Estimates for ideal, clean interfaces

surrogate r2SCAN+rVV10 predicts that bcc Cr (100)/rhombohedral RbLuSe2 (10-14) (remark: this method failed a lab check: work of separation) has a separation work of 0.86 J/m^2.

surrogate r2SCAN+rVV10 predicts that a film of AgMg (110) on YSi (111) (CrB structure) (remark: this method has passed no lab check, and failed one on pairs that react) has an ideal work of separation (W_sep) of 1.63 J/m^2.

surrogate r2SCAN+rVV10 gives P4/nmm ZrSiS(001) on P63/mmc Mg(10-11) a separation work of 0.88 J/m^2.

surrogate r2SCAN+rVV10 predicts that cubic GeTe (110)/cubic Rb2Se (110) has a separation work of 0.55 J/m^2.

surrogate r2SCAN+rVV10 predicts that tetragonal TaAs (001)/orthorhombic CaAg (010) has a separation work of 2.03 J/m^2.

surrogate r2SCAN+rVV10 predicts that bcc Cr (111)/hexagonal TaB2 (0001) has a separation work of 4.71 J/m^2.

surrogate r2SCAN+rVV10 predicts that Pm-3m LuMg(100) on P-3m1 MgO2H2(0001) (remark: this method failed a lab check: work of separation) has a separation work of 0.8 J/m^2.

surrogate r2SCAN+rVV10 predicts that monoclinic Co2Al9 (101)/rhombohedral NaScO2 (0001) (remark: this method failed a lab check: work of separation) has a separation work of 1.44 J/m^2.